Rough figures, taken from calculations and perturbed at random.

Here the energy barrier for three-dimensional migration for W(i) migration in diamond-cubic C (Fd-3m, charge state 0) is given by approximate HSE06 as about 4.36 eV.
Within the approximate HSE06 approximation, the energy barrier for three-dimensional migration for Br migration by the interstitial mechanism in SiGe (F-43m, ordered zinc-blende, charge -1) takes the value about 1.37 eV.
The approximate r2SCAN ΔE_m ([1 0 0] direction) for Mn(i) migration in ordered ferroelectric Hf0.5Zr0.5O2 (Pc, charge state 0, unpaired electrons: 1) (remark: If the spin changes on the way, to 3 unpaired electrons, the barrier in r2SCAN could be as low as 1.76 eV; If the spin changes on the way, to 3 unpaired electrons, the barrier in HSE06 could be as low as 1.50 eV) is 2.14 eV.
If approximate HSE06 is used for As(i) migration in zircon-type ZrSiO4 (I41/amd, charge state +3), the resulting ΔE_m ([0 0 1] direction) is 1.1 eV.
The predicted energy barrier for three-dimensional migration for Ta(i) migration in ZnTe (charge state +2, unpaired electrons: 3) (remark: The search reached its limit of time before it had tried every likely hop, so a lower path is likelier than usual; If the spin changes on the way, to 1 unpaired electrons, the barrier in r2SCAN could be as low as 1.74 eV), using approximate r2SCAN, is about 1.32 eV.
The short answer is that the approximate r2SCAN energy barrier for three-dimensional migration for Ta(i) migration in GaAs (charge state +2, unpaired electrons: 3) (remark: If the spin changes on the way, to 1 unpaired electrons, the barrier in r2SCAN could be as low as 1.73 eV) is 1.73 eV.
For migration of the Be(In)–V(In) pair in InP (charge state -4) (remark: The guest and the vacancy have formal charges of one sign, so they may repel, and be kept together only by the definition), the approximate r2SCAN energy barrier for three-dimensional migration is 1.85 eV.
If approximate HSE06 is used for Cl(i) migration in corundum Al2O3 (R-3c, charge state +1), the resulting energy barrier for three-dimensional migration is about 1.90 eV.
If you need the E_m in the (0 0 1) plane for In migration by the vacancy mechanism in Ti (P63/mmc, hcp, on Ti's site, paired with a vacancy of Ti), approximate r2SCAN gives about 0.51 eV.
Property: E_m in the (0 0 1) plane; system: Cl(i) migration in bulk 2H-MoS2 (P63/mmc, charge state -1) (remark: r2SCAN's barrier changed by -0.26 eV from the smaller supercell to the larger, so it may not be converged in the cell's size); approximate r2SCAN value: about 1.12 eV.
Within the approximate r2SCAN approximation, the energy barrier for three-dimensional migration for migration of the Al(Ir)–V(Ir) pair in Ir takes the value about 2.03 eV.
